Approximate values from a learned model for materials that may not exist (not calculations)

NdLaO3 (space group Pnma), (010) surface by ML-r²SCAN -> H adsorption energy (r2SCAN) 0.29 eV
TlFe2Se3 (space group P21/m), (001) surface by ML-RPBE -> DFT-RPBE CH3 adsorption energy 1.68 eV
cubic zirconium disilicide (space group Fm-3m, #225), (111) face by ML-RPBE -> DFT-RPBE CO adsorption energy -0.67 eV
Sr2TaGePRu4Se (space group I4mm), (100) surface by ML-RPBE -> Ead of H using RPBE -0.71 eV
Nb4CoNi (space group I422), (211) surface by ML-r²SCAN -> H adsorption energy (r2SCAN) -1.10 eV
hexagonal SCu5 (space group P6/mmm, #191), (10-10) face by ML-RPBE -> Ead of H using RPBE 0.02 eV
monoclinic LaAl24Rh3Au2 (space group Cm, #8), (33-1) face by ML-RPBE -> Ead of N using RPBE -1.18 eV
rhombohedral Sr10HfAs2Au2S8 (space group R-3, #148), (0001) face by ML-r²SCAN -> H adsorption energy (r2SCAN) 0.16 eV
Y5Zn24 (space group Fmmm), (100) surface by ML-RPBE -> Ead of O using RPBE -1.88 eV
tetragonal LiCu2Ni2As5 (space group I4/mmm, #139), (112) face by ML-RPBE -> Ead of Cl using RPBE -0.66 eV
MgGa4O7 (space group C2/c), (110) surface by ML-r²SCAN -> DFT-r2SCAN NH3 adsorption energy -1.50 eV
cubic AgCuZn2 (space group Fm-3m, #225), (110) face by an ML model of the study of adsorption in HSE06 (starting from r2SCAN's structures) -> HSE06-calculated oxygen adsorption energy ΔE_O 0.58 eV